# Approximate values from a learned model for real and hypothetical materials (not simulated directly)

According to ML-r²SCAN+rVV10, F-43m AlAs(110) on P21/c La2SiO5(100) has an interface dipole (ID) of 2.41 eV. According to ML-r²SCAN+rVV10, Cs₂Se₃(010) on K₂S₃(100) has an interface dipole (ID) of -1.38 eV. According to ML-r²SCAN+rVV10, R-3 ZnPtF6(01-12) on I4/mmm Bi2O2Se(101), fit 2 has an interface dipole (ID) of 1.97 eV. At the ML-r²SCAN+rVV10 level, AlN(0001)A on GaSb(110) shows an interface dipole (ID) of -0.40 eV. At the ML-r²SCAN+rVV10 level, BaTe(100) on SrGe₂O₅(101̄) [P1̄] shows an interface dipole (ID) of -0.75 eV. At the ML-r²SCAN+rVV10 level, Na₃AgO₂(001) on Cu₂ZnSiTe₄(001) shows an interface dipole (ID) of -2.43 eV. According to ML-r²SCAN+rVV10, Au(110) on AgLaOS(102) has an interface dipole (ID) of 0.93 eV. At the ML-r²SCAN+rVV10 level, P-4m2 Ga2AsP(100) [zincblende (110)] on R-3m B(10-11) shows an interface dipole (ID) of -0.27 eV. At the ML-r²SCAN+rVV10 level, P213 RhSi(100) on Pnma CsPbBr3(010) shows an interface dipole (ID) of -0.48 eV. At the ML-r²SCAN+rVV10 level, PdTe(101̄1) on InAs(100) shows an interface dipole (ID) of 0.08 eV. According to ML-r²SCAN+rVV10, BaSiF₆(112̄0) on WSe₂(0001) has an interface dipole (ID) of 0.06 eV. At the ML-r²SCAN+rVV10 level, I-42d AgGaS2(103) on R-3c Al2O3(01-12) shows an interface dipole (ID) of 1.39 eV. At the ML-r²SCAN+rVV10 level, Amm2 KNbO3(010) on P-3m1 CaO2H2(0001), fit 2 shows an interface dipole (ID) of 1.12 eV. At the ML-r²SCAN+rVV10 level, t-HfO₂(001) on HoN(100) shows an interface dipole (ID) of 1.73 eV. At the ML-r²SCAN+rVV10 level, Fd-3m MgAl2O4(100) on Pm-3m SrTiO3(100) shows an interface dipole (ID) of 1.31 eV. According to ML-r²SCAN+rVV10, PtAl(100) on La₂Si₂O₇(011) has an interface dipole (ID) of 2.79 eV. At the ML-r²SCAN+rVV10 level, MgAg(111) on Bi₁₂SiO₂₀(110) shows an interface dipole (ID) of 0.00 eV. At the ML-r²SCAN+rVV10 level, NaCl(110) on MoSe₂(0001), lattice match 2 shows an interface dipole (ID) of -0.04 eV. At the ML-r²SCAN+rVV10 level, Aea2 Si2CN4(100) on P21/c Ba3P14(10-1) shows an interface dipole (ID) of 0.80 eV. According to ML-r²SCAN+rVV10, BaAg₂(112) on cubic ZrO₂(111) has an interface dipole (ID) of -0.71 eV. According to ML-r²SCAN+rVV10, P63mc CuI(11-20) on Fm-3m PbS(111) has an interface dipole (ID) of 0.86 eV. At the ML-r²SCAN+rVV10 level, F-43m GaN(110) on P-3m1 La2O3(01-11), fit 2 shows an interface dipole (ID) of 1.57 eV. According to ML-r²SCAN+rVV10, CuAl(101̄) on SrMoO₄(001) has an interface dipole (ID) of 0.85 eV. According to ML-r²SCAN+rVV10, Te(101̄0) on Cu₂ZnSiTe₄(001) has an interface dipole (ID) of -0.16 eV.